Machine-learning estimates, not calculations

At the ML-r2SCAN+rVV10 level, the IrSi(010)/AlInP2(100) [zincblende (110)] interface (remark: this method failed a lab check: work of separation) shows an ideal work of separation (W_sep) of 2.08 J m⁻².